Surrogate-model predictions

[estimated r2SCAN+rVV10] Ti5Se4(110) (I4/m) grown on Mo3Ge(100) (Pm-3n): ideal work of separation (W_sep) = 2 J m⁻²
[estimated r2SCAN+rVV10] Mo(110) (Im-3m) grown on Ta(111) (Im-3m): ideal work of separation (W_sep) = 4.7 J m⁻²
[estimated r2SCAN+rVV10] Fm-3m Ba2MgWO6(100) on Pm-3m CsAu(110): ideal work of separation (W_sep) = 0.7 J m⁻²
[estimated r2SCAN+rVV10] TaAs(103) (I41md) grown on CaZn2P2(0001) (P-3m1) (remark: this method failed a lab check: work of separation): ideal work of separation (W_sep) = 0.9 J m⁻²
[estimated r2SCAN+rVV10] MnPt(001) (P4/mmm) grown on SrPd2(100) (Fd-3m): ideal work of separation (W_sep) = 3.1 J m⁻²
[estimated r2SCAN+rVV10] HfRu(111) (Pm-3m) grown on AlP(111)A (F-43m) (remark: this method failed a lab check: work of separation): ideal work of separation (W_sep) = 3.6 J m⁻²
[estimated r2SCAN+rVV10] RuAl(110) (Pm-3m) grown on CoSi(100) (P213): ideal work of separation (W_sep) = 4.2 J m⁻²
[estimated r2SCAN+rVV10] Te(10-10) (P3121) grown on Mg3Nb6O11(11-20) (P-3m1): ideal work of separation (W_sep) = 1.5 J m⁻²
[estimated r2SCAN+rVV10] Cs(111) (Im-3m) grown on MoC(10-11) (P-6m2): ideal work of separation (W_sep) = 0.7 J m⁻²
[estimated r2SCAN+rVV10] F-43m CuI(110) on I4/mcm SrS2(001): ideal work of separation (W_sep) = 0.6 J m⁻²
[estimated r2SCAN+rVV10] P63/mmc V2GaC(0001) on Fm-3m ZrB12(111): ideal work of separation (W_sep) = 7.7 J m⁻²
[estimated r2SCAN+rVV10] BaTiO3(100) (P4mm) grown on ZrOS(100) (P213): ideal work of separation (W_sep) = 2.2 J m⁻²